Estimated by a model fitted to DFT

The iron-copper pair (Fe_Hf–Cu_i) in o-hafnia (Pca21, no. 29) was studied in ML-HSE, where its complex binding energy (energy cost of separating the pair) for neutral pair from neutral constituents equals 4.61 eV.
Within estimated HSE, the iron-oxygen pair (Fe_i–O_i) in silicon-I is found to have a complex binding energy (energy cost of separating the pair) for E_F at the VBM of 0.44 eV.
Within surrogate HSE, the aluminum-chlorine pair (Al_Ga–Cl_i) in CuAu-I ordered InGaAs2 (P-4m2, no. 115) (ordered alloy structure) is found to have a complex binding energy (energy cost of separating the pair) for neutral pair from neutral constituents of 0.27 eV.